These calculated values have been blurred a little, so none is exact.

The p-SBH that approximate r2SCAN with HSE06 band edges assigns to AuIn<sub>2</sub> on a SiGe(001) substrate (remark: this method failed its lab check) is about 0.5 eV.
Density functional theory with approximate r2SCAN with HSE06 band edges puts the p-SBH for Co<sub>2</sub>Si on a BP(001) substrate (remark: this method failed a lab check: a barrier's change between two contacts on one III–V crystal; this method failed a lab check: a barrier's change between two nitrides or other such compounds on Si or Ge) at about 0.9 eV.
Entry for an a-Si<sub>0.6</sub>Ga<sub>0.4</sub>O<sub>1.8</sub>/Si stack (remark: a learned potential made the glass; this method failed its lab check): approximate r2SCAN with hybrid band edges VBO (hole barrier) = about 4.32 eV.
The approximate r2SCAN with HSE06 band edges prediction for the p-SBH of Re<sub>2</sub>P on an InAlP<sub>2</sub>(001) substrate (remark: this method failed its lab check) is 1.75 eV.
Applied to YH2 on α-Ga2O3(0001) (remark: this method failed its lab check), approximate r2SCAN with HSE06 band edges gives the p-SBH as about 4.65 eV.
When Ru on α-Ga2O3(11-20) (remark: this method failed its lab check) is treated with approximate r2SCAN with HSE06 band edges, the p-SBH is about 3.76 eV.
Turning to an a-Ti<sub>0.6</sub>P<sub>0.4</sub>O<sub>2.2</sub>/4H-SiC stack (remark: a learned potential made the glass), the approximate r2SCAN with hybrid band edges VBO (hole barrier) amounts to about 1.7 eV.
With approximate r2SCAN+rVV10 with HSE06 band edges, the p-SBH for single-layer WSe<sub>2</sub> supported on Ti<sub>3</sub>C<sub>2</sub>Cl<sub>2</sub> (remark: this method failed a lab check: a barrier's change between two contacts, against spectra) is 0.29 eV.
In the approximate r2SCAN with HSE06 band edges description of Pt on a Ga<sub>2</sub>AsSb(110) substrate (remark: this method failed a lab check: a barrier's change between two contacts on one III–V crystal; this method failed a lab check: a barrier's change between two nitrides or other such compounds on Si or Ge), the p-SBH is 0.14 eV.
For the p-SBH for C49-TiSi2 on Si(001), with segregated Te (remark: this method failed its lab check), the approximate r2SCAN with HSE06 band edges value is 0.67 eV.
The table lists the approximate r2SCAN+rVV10 with HSE06 band edges p-SBH for a cubic YRh<sub>2</sub>(100)/HfO<sub>2</sub>(010) [Pbca] Schottky contact (remark: this method failed a lab check: a barrier's change between two metals on one substrate) as 3.80 eV.
Q: What is the approximate r2SCAN with hybrid band edges VBO (hole barrier) for amorphous Be0.8Si0.2O1.2 on Si (remark: a learned potential made the glass; this method failed its lab check)? A: about 5.1 eV.
When a tetragonal CoGa<sub>3</sub>(100)/cubic AlAs(100) Schottky contact (remark: this method failed a lab check: a barrier's change between two metals on one substrate) is treated with approximate r2SCAN+rVV10 with HSE06 band edges, the p-SBH is 0.95 eV.
Applied to Zr2Si on Si(111), with segregated Sn (remark: this method failed its lab check), approximate r2SCAN with HSE06 band edges gives the p-SBH as about 0.57 eV.
The p-SBH obtained with approximate r2SCAN+rVV10 with HSE06 band edges for a cubic TaC(100)/cubic SrTe(100) Schottky contact (remark: this method failed a lab check: a barrier's change between two metals on one substrate) is 1.1 eV.
In this work, the p-SBH for ZrSi2 on Si(001), with segregated Al (remark: this method failed its lab check) at the approximate r2SCAN with HSE06 band edges level is 0.82 eV.
Next is monolayer BiOI on Mg(0001) (remark: this method failed a lab check: a barrier's change between two contacts, against spectra), where approximate r2SCAN+rVV10 with HSE06 band edges puts the p-SBH at 2.74 eV.
For a cubic ZrRu(100)/hexagonal MoS<sub>2</sub>(0001) Schottky contact (remark: this method failed a lab check: a barrier's change between two metals on one substrate), the p-SBH expected from approximate r2SCAN+rVV10 with HSE06 band edges is about 0.92 eV.
